Estimates, from a fitted model

# ML-estimated melting temperature [K]; ML-estimated Debye temperature [K]; ML-estimated highest phonon frequency [cm^-1]
NbPd4Au: 1547 287 240
NaAgTe: 1060 172 160
CsSb4Te6: 867 152 160
CoCs2O2: 1073 166 600
Li4DyH4: 881 499 980
K3HS (No. 221): 920 272 740
LaF: 1730 279 230
RbOCeN: 1584 302 720
AlCo2: 1591 473 360
Rb0.96K1.04TeBr6: 854 129 200
F: 78.0 157 1100
Na4PPd2Br3Cl8: 542 162 500
PdNi5: 1626 408 290
EuPtBr4: 844 134 230
HfBr4: 685 118 260
NaCd2 (No. 74): 651 186 160
CaP5: 1014 346 520
EuBr3: 879 149 180
Cs4BeAs2: 862 118 620
Sr0.66Ca0.34F2: 1584 404 360
C9Nb15Si: 2827 544 670
Rb10Sb8S17: 782 157 340
CaRe2: 2235 264 280
Li7Ga13: 743 316 340
YbIn2: 1262 209 150
Nd26In9Fe8: 1018 185 170
Li8HfO6 (No. 148): 1579 644 670
Tb2Co3Ga2: 1347 303 280
SrMn2: 1189 241 230
In1.52Cu0.48: 507 179 160
K3LaBr6 (No. 225): 922 144 180
EuW2: 2104 225 220